# Output of a DFT surrogate for possibly hypothetical materials (not calculations)

| Crystal | Symmetry | System | Functional | Remark | Result |
|---|---|---|---|---|---|
| a-Al2O3–CuZr interface | - | - | ML-r²SCAN | a learned potential made the glass | unrelaxed work of separation 2.91 J/m² |
| KPbY5O9 | P21/c, no. 14 | barium substituting for potassium (Ba_K) | ML-HSE06 | further charges may be stable | transition level above valence band (0/-1) 3.71 eV |
| Na2B4O7 (sodium tetraborate) | Amm2, no. 38 | - | ML-r²SCAN | - | hole mass 5.0 m_e |
| AlP (001)–Nb interface | - | - | ML-r²SCAN | - | interface energy 0.17 J/m² |